{"compound": "diamond(111)–lanthanum tristannide interface", "method": "ML-r2SCAN with HSE06 band edges", "remark": "this method failed a lab check", "n-type Schottky barrier [eV]": 4.1}
{"compound": "non-crystalline Bi₀.₂₃Ga₀.₁₂Se₀.₆₅", "method": "ML-r2SCAN with HSE06's shift", "remark": "a learned potential made the glass; this method failed a lab check", "predicted Tauc-plot optical bandgap [eV]": 1.3}
{"compound": "MoGe₂", "space_group": "Pmmn, orthorhombic", "system": "(001) surface", "method": "ML-DFT-r2SCAN", "workfunction [eV]": 4.6}
{"compound": "Sc₄AsTe₂S", "space_group": "P2/m, monoclinic", "system": "neutral vacant S site, at the S-rich extreme", "method": "ML-DFT-r2SCAN", "E_form [eV]": 4.8}
{"compound": "non-crystalline silicon lanthanum aluminum oxynitride (La/(Si+La+Al) = 0.31, Al/(Si+La+Al) = 0.07, N/(N+O) = 0.31)", "method": "ML-DFT-r2SCAN", "remark": "a learned potential made the glass", "E_form [eV per atom]": -2.6}
{"compound": "amorphous SiO₂/HfO₂ with a mixed-oxide dipole layer (75% W, 25% Gd)", "method": "ML-DFT-r2SCAN", "remark": "a learned potential made the glass; this method failed a lab check; the HfO2 is largely crystalline", "Vth change [V]": -0.22}
{"compound": "SnC", "space_group": "R3̄m, rhombohedral", "method": "ML-DFT-r2SCAN", "ΔEf [eV per atom]": 0.3}
{"compound": "NbGaBa₂O₆", "space_group": "Fm3̄m, cubic", "method": "ML-r2SCAN+rVV10", "predicted electronic band gap [eV]": 3.8}
{"compound": "Sn₂Ni₂Si", "space_group": "P3̄m1, trigonal", "method": "ML-DFT-r2SCAN", "plasma frequency [eV]": 5.6}
{"compound": "Sr3Nb6Se11", "space_group": "P-3m1", "method": "ML-HSE06, on the structure from r2SCAN+U", "high-frequency relative permittivity": 10}
{"compound": "bct In", "system": "dilute limit of P doping", "method": "ML-DFT-r2SCAN", "solution energy relative to the elemental solute [eV]": 0.9}
{"compound": "ZnAgPd₄I", "space_group": "P4/mmm, tetragonal", "system": "(110) surface", "method": "ML-DFT-r2SCAN", "workfunction [eV]": 4.7}
{"compound": "Y₂NaTe₄", "space_group": "P2/m, monoclinic", "method": "ML-DFT-PBEsol", "electron-phonon resistivity at 300 K [μΩ cm]": 58}
{"compound": "indium germanate (010) deposited on molybdenum trioxide (100)", "method": "ML-r2SCAN+rVV10 with HSE06 band edges", "VBM of the film relative to the substrate [eV]": 1.6}
{"compound": "ZnCd₂Mg₂O₅", "space_group": "C2, monoclinic", "system": "temperature: 300", "method": "ML-r2SCAN+rVV10", "isotopically pure average lattice thermal conductivity at room temperature (r2SCAN, BTE) [W m⁻¹ K⁻¹]": 11}
{"compound": "U₈SrO₁₄", "space_group": "Pbam, orthorhombic", "system": "neutral vacant O site, at the O-rich extreme", "method": "ML-DFT-r2SCAN", "E_form [eV]": 6.2}
{"compound": "zirconium ditelluride (0001)/indium(I) iodide (010) Schottky contact", "method": "ML-r2SCAN+rVV10 with HSE06 band edges", "remark": "this method failed a lab check", "n-type Schottky barrier [eV]": 1.5}
{"compound": "Cd₃Ho", "space_group": "Cmcm, orthorhombic", "method": "ML-DFT-r2SCAN", "electron-phonon resistivity at 300 K [μΩ cm]": 18}
{"compound": "copper(111)/β-NaFeO2-type lithium gallate (100) interface", "method": "ML-r2SCAN+rVV10", "remark": "this method failed a lab check", "work of separation W_sep [J m⁻²]": 1.6}
{"compound": "amorphous P19As16Se65", "method": "ML-DFT-r2SCAN", "remark": "a learned potential made the glass", "εs": 11}
{"compound": "rhombohedral molybdenum disulfide (0001) deposited on iron trigallide (001)", "method": "ML-r2SCAN+rVV10 with HSE06 band edges", "VBM of the film relative to the substrate [eV]": -0.2}
{"compound": "aluminum arsenide (001)–Pd₃B interface", "method": "ML-r2SCAN with HSE06 band edges", "remark": "this method failed a lab check", "n-type Schottky barrier [eV]": 1.0}
{"compound": "Al₂Te₃", "space_group": "P6₁, hexagonal", "method": "ML-DFT-HSE06", "high-frequency relative permittivity": 6.9}
{"compound": "AgSc₄Li₃Se₈", "space_group": "R3̄, rhombohedral", "method": "ML-DFT-r2SCAN", "electronic contribution to the dielectric constant from r2SCAN": 7.9}
{"compound": "V₂TiCrSr₄O₁₂", "space_group": "P1̄, triclinic", "method": "ML-HSE06, on the structure from r2SCAN+U", "high-frequency relative permittivity": 5.9}
{"compound": "Rb2SbBr5", "space_group": "I4mm", "method": "ML-r2SCAN+rVV10", "predicted electronic band gap [eV]": 2.8}
{"compound": "Ca₃Si₈P₁₄", "space_group": "P2₁/c, monoclinic", "system": "(001) surface", "method": "ML-DFT-r2SCAN", "VBM depth below vacuum [eV]": 4.9}
{"compound": "Bi₂Ba₅", "space_group": "C2/c, monoclinic", "method": "ML-DFT-HSE06", "predicted electronic band gap [eV]": 0.0}
{"compound": "TiTaAl2", "space_group": "P4/mmm", "method": "ML-DFT-r2SCAN", "plasma frequency [eV]": 5.3}
{"compound": "Sn₄P₃", "space_group": "R3̄m, rhombohedral", "method": "ML-DFT-r2SCAN", "electron-phonon resistivity at 300 K [μΩ cm]": 20}
{"compound": "LiTa3O8", "space_group": "P2/m", "method": "ML-DFT-r2SCAN", "hole mass [mₑ]": 3}
{"compound": "GaYLuSbO₇", "space_group": "Imma, orthorhombic", "method": "ML-DFT-HSE06", "predicted electronic band gap [eV]": 4.5}